| compound | functional | Φ$_{Bn}$ [eV] |
|---|---|---|
| Co(0001) on Li2O(111) (antifluorite structure) | ML-r2SCAN+rVV10 with HSE06 band edges | 5.21 |
| CuAu(101) on Mg2SiO4(100) (olivine structure) | ML-r2SCAN+rVV10 with HSE06 band edges | 3.82 |